Estimates from a network trained on simulations for real and hypothetical materials (not simulated directly)

With ML-r2SCAN+rVV10 with HSE06 band edges, we obtain for Re(0001) deposited on fluorite-type ThO2(110) an electron Schottky barrier of 2.77 eV. Calculations on monoclinic CoIn3O4 (space group P21/c, no. 14) with ML-r2SCAN+U and HSE06 yield an εs of 13.1. With ML-DFT-r2SCAN, we obtain for a (10-10)-oriented trigonal Al3Ba3Ge2AsO14 surface (space group P321, no. 150) (from the bulk band edges) an E_vac − E_VBM of 6.44 eV. With ML-DFT-r2SCAN, we obtain for triclinic Ba6ScAlB6O18 (space group P1, no. 1) (calculated at 300 K) a monoisotopic lattice thermal conductivity of 1.91 W/(m·K). Calculations on monolayer BiOI on Sn(101) with ML-r2SCAN+rVV10 yield an unrelaxed separation energy per unit area of 0.27 J/m^2. Calculations on a V3Si contact on β-Ga2O3(001) with ML-r2SCAN with HSE06 band edges (remark: this method failed a lab check) yield an electron Schottky barrier of 0.06 eV. With ML-r2SCAN+U+rVV10, we obtain for IF3·3H2O (space group R3m) a predicted electronic band gap of 3.80 eV. With ML-r2SCAN with HSE06 band edges, we obtain for La on Sr's site in Sr2Zr3O8 (space group C2/m) (remark: further charges may be stable) a charge-state transition level (1+/0) referenced to the VBM of 5.00 eV. Calculations on tetragonal AlAgGe2As4 (space group I-4, no. 82) with ML-HSE06+D3 yield a predicted electronic band gap of 0.64 eV. With ML-r2SCAN+U, we obtain for rhombohedral PdMg3Ca3O8 (space group R-3m, no. 166) (remark: without LO-TO splitting) a highest-frequency Γ mode without LO–TO splitting of 570 1/cm. With ML-r2SCAN+rVV10, we obtain for bilayer CoTe2Br (remark: this method failed a lab check) an ideal work of separation of 0.406 J/m^2. Calculations on a-Si17.2La14.5Ti6.5O46.9N14.8 with ML-DFT-HSE06 (remark: a learned potential made the glass) yield a predicted energy gap including band tails of 3.68 eV. With ML-r2SCAN on a learned potential's paths, we obtain for O migration by the interstitial mechanism in ZrO2 (space group Fm-3m) (charge: 2, path: the easiest) a barrier height for migration of 1.16 eV. Calculations on a-Sc18.8Si11.6Ti9.6O38.4N21.6 with ML-DFT-r2SCAN (remark: a learned potential made the glass) yield a predicted energy gap including band tails of 2.36 eV. Calculations on a (012)-oriented orthorhombic Ga2HfSc surface (space group Amm2, no. 38) with ML-RPBE yield an energy of hydrogen adsorption with the revised Perdew–Burke–Ernzerhof (RPBE) functional of -0.64 eV. With ML-DFT-PBEsol, we obtain for a (010)-oriented orthorhombic Nb2Fe13 surface (space group Imm2, no. 44) a surface energy γ of 2.94 J/m^2.